Estimated by a model fitted to DFT

Formula & Functional & Remark & Result \\
\hline
TmIn$_{3}$(100)/MgB$_{4}$(101) & ML-r2SCAN+rVV10 & this method failed a lab check: work of separation & interface separation energy 2.33 J/m2 \\
TaS$_{2}$(0001)/LaLuO$_{3}$(001) & ML-r2SCAN+rVV10 & this method failed a lab check: work of separation & interface separation energy 0.82 J/m2 \\
Fm-3m VN(100) on Pnma Ir3Si4(100) & ML-r2SCAN+rVV10 & - & interface separation energy 1.83 J/m2 \\
Pt3Sn(111) on Sc-ended ScB2(0001) (aluminium diboride structure) & ML-r2SCAN+rVV10 & this method has passed no lab check, and failed one on pairs that react & work of interfacial separation per unit area 4.34 J/m2 \\
PtSe$_{2}$(0001)/ZrGe$_{2}$(001) & ML-r2SCAN+rVV10 & - & interface separation energy 0.79 J/m2 \\
ErAs(100)/Ba$_{3}$MgNb$_{2}$O$_{9}$(01-11) & ML-r2SCAN+rVV10 & this method failed a lab check: work of separation & interface separation energy 1.79 J/m2 \\
Ag$_{2}$F(01-11)/YGa$_{2}$(0001) & ML-r2SCAN+rVV10 & - & interface separation energy 3.31 J/m2 \\
Au(001) on Ca-ended CaZrO3(010) (orthorhombic perovskite structure) & ML-r2SCAN+rVV10 & this method failed a lab check: a work of adhesion's change between two substrates & work of interfacial separation per unit area 1 J/m2 \\